Estimates from a network trained on simulations (not simulated directly)

With ML-r2SCAN+rVV10, we obtain for Rb₂CaSn₂Te₄ (P2₁2₁2₁, No. 19) an average electron effective mass of 0.52 mₑ.

Calculations on SrPuH₂Cl₈ (C2/m, No. 12) with ML-r2SCAN+rVV10 yield an average electron effective mass of 26.4 mₑ.

Calculations on HfZrSn₂O₆ (R3̄m, No. 166) with ML-r2SCAN+rVV10 yield an average electron effective mass of 0.60 mₑ.

With ML-r2SCAN+rVV10, we obtain for Zr₄SnAt₂Cl₁₁F (R3m, No. 160) an average electron effective mass of 5.6 mₑ.

With ML-r²SCAN, we obtain for Mg₃WN₄ (Pmn2₁, No. 31) an average electron effective mass of 2.8 mₑ.

Calculations on Na3Mn2V3P4O18 (P1) with ML-r2SCAN+U yield an average electron effective mass of 16.9 mₑ.

With ML-r2SCAN+rVV10, we obtain for Tc₂O₇ (Pbca, No. 61) an average electron effective mass of 5.1 mₑ.

Calculations on ZrNb₃V₆AsO₂₂ (P1̄, No. 2) with ML-r2SCAN+U yield an average electron effective mass of 4.2 mₑ.

With ML-r2SCAN+rVV10, we obtain for Cs₁₁Rb₃Ca₇Br₂₀Cl₈ (I4/mmm, No. 139) an average electron effective mass of 0.44 mₑ.

Calculations on Tl₂K₂O(NO₂)₂ (Immm, No. 71) with ML-r²SCAN yield an average electron effective mass of 1.06 mₑ.

With ML-r2SCAN+rVV10, we obtain for C₁₀H₉ClO₃ (P2₁, No. 4) an average electron effective mass of 7.4 mₑ.

Calculations on MgIn₂Se₂I₂ (P2₁, No. 4) with ML-r2SCAN+rVV10 yield an average electron effective mass of 0.54 mₑ.

With ML-r2SCAN+rVV10, we obtain for C₈H₁₈BrLiN₂O₄ (Fdd2, No. 43) an average electron effective mass of 5.5 mₑ.

Calculations on CsZn₂HP₂O₈ (Cmce, No. 64) with ML-r²SCAN yield an average electron effective mass of 0.50 mₑ.

With ML-r²SCAN, we obtain for ZnAuF₃ (P2₁/m, No. 11) an average electron effective mass of 0.65 mₑ.

With ML-r2SCAN, without spin-orbit coupling, over all directions, we obtain for ThTe₂C₃O₁₄ (C2/c, No. 15) an average electron effective mass of 4.4 mₑ.

Calculations on Ba₆BiSc(BO₃)₆ (R3̄, No. 148) with ML-r2SCAN+rVV10 yield an average electron effective mass of 4.5 mₑ.

Calculations on Rb₂LiPS₄ (P1̄, No. 2) with ML-r2SCAN+rVV10 yield an average electron effective mass of 1.15 mₑ.

Calculations on BiCoPuO₆ (P3̄1c, No. 163) with ML-r2SCAN+U yield an average electron effective mass of 11.6 mₑ.

With ML-r2SCAN+rVV10, we obtain for CdGa₄P₄Se (R3m, No. 160) an average electron effective mass of 0.225 mₑ.

Calculations on Be3Al2C3 (P63/mmc) with ML-r2SCAN+rVV10, without spin-orbit coupling, over all directions yield an average electron effective mass of 0.36 mₑ.

With ML-r²SCAN, we obtain for K₅Li₂NdF₁₀ (Pnma, No. 62) an average electron effective mass of 0.62 mₑ.

Calculations on La₇Ta₃W₄O₃₀ (P1̄, No. 2) with ML-r²SCAN yield an average electron effective mass of 6.4 mₑ.

Calculations on FrAgPtF₆ (R3̄, No. 148) with ML-r²SCAN yield an average electron effective mass of 5.7 mₑ.

Calculations on Tm₃CrO₆ (R3̄, No. 148) with ML-r²SCAN yield an average electron effective mass of 4.6 mₑ.

With ML-r2SCAN+rVV10, we obtain for Cs₂ZrSe₂S (P2₁/m, No. 11) an average electron effective mass of 1.25 mₑ.

With ML-r²SCAN, we obtain for MgTiO₃ (Pnma, No. 62) an average electron effective mass of 1.21 mₑ.

Calculations on CoPoCl (P3m1, No. 156) with ML-r2SCAN+rVV10 yield an average electron effective mass of 1.24 mₑ.

With ML-r²SCAN, we obtain for CaSm2O4 (Pbam) an average electron effective mass of 0.72 mₑ.

Calculations on Cs₂TeBr₄Cl₂ (I4/mmm, No. 139) with ML-r2SCAN+rVV10 yield an average electron effective mass of 0.50 mₑ.

With ML-r²SCAN, we obtain for Mg3NbN3 (P63/m) an average electron effective mass of 0.83 mₑ.

With ML-r2SCAN+rVV10, we obtain for KH2Br (Cmcm) an average electron effective mass of 0.62 mₑ.